Estimates, from a fitted model

# ML-estimated second-order elastic constant C44 [GPa]; ML-estimated Debye temperature [kelvins]; ML-estimated shear modulus [GPa]; ML-estimated bulk modulus [gigapascals]
F2Mn0.02Zn0.98, 40, 410, 37.9, 104